{"compound": "1L MoSSe (Se side down) on an indium(101) electrode", "method": "ML-r²SCAN+rVV10", "unrelaxed separation energy per unit area [J m-2]": 0.44}
{"compound": "1L WSSe (S side down) on an antimony(0001) electrode", "method": "ML-r²SCAN+rVV10", "unrelaxed separation energy per unit area [J m-2]": 0.25}
{"compound": "monolayer TiS3 on 1T-TaS2", "method": "ML-r²SCAN+rVV10", "unrelaxed separation energy per unit area [J m-2]": 0.30}
{"compound": "1L gallium telluride on a silver(111) electrode", "method": "ML-r²SCAN+rVV10", "unrelaxed separation energy per unit area [J m-2]": 0.62}
{"compound": "monolayer GaTe on TiSe2", "method": "ML-r²SCAN+rVV10", "unrelaxed separation energy per unit area [J m-2]": 0.25}
{"compound": "monolayer ZrS2 on Ni(100)", "method": "ML-r²SCAN+rVV10", "unrelaxed separation energy per unit area [J m-2]": 2.08}
{"compound": "1L molybdenum diselenide on a palladium ditelluride electrode", "method": "ML-r²SCAN+rVV10", "unrelaxed separation energy per unit area [J m-2]": 0.29}
{"compound": "monolayer SnSe2 on Al(100)", "method": "ML-r²SCAN+rVV10", "unrelaxed separation energy per unit area [J m-2]": 5.86}
{"compound": "1L molybdenum ditelluride on a nickel disilicide (110) electrode", "method": "ML-r²SCAN+rVV10", "unrelaxed separation energy per unit area [J m-2]": 0.40}
{"compound": "1L molybdenum ditelluride on a zirconium silicon sulfide electrode", "method": "ML-r²SCAN+rVV10", "unrelaxed separation energy per unit area [J m-2]": 0.32}
{"compound": "1L hafnium disulfide on a rhenium(0001) electrode", "method": "ML-r²SCAN+rVV10", "unrelaxed separation energy per unit area [J m-2]": 1.43}
{"compound": "1L platinum ditelluride on a nickel ditelluride electrode", "method": "ML-r²SCAN+rVV10", "unrelaxed separation energy per unit area [J m-2]": 0.40}
{"compound": "monolayer MoS2 on Sb(0001)", "method": "ML-r²SCAN+rVV10", "unrelaxed separation energy per unit area [J m-2]": 0.26}
{"compound": "monolayer MoTe2 on Bi(01-12)", "method": "ML-r²SCAN+rVV10", "unrelaxed separation energy per unit area [J m-2]": 0.36}
{"compound": "1L molybdenum diselenide on a platinum(111) electrode", "method": "ML-r²SCAN+rVV10", "unrelaxed separation energy per unit area [J m-2]": 1.09}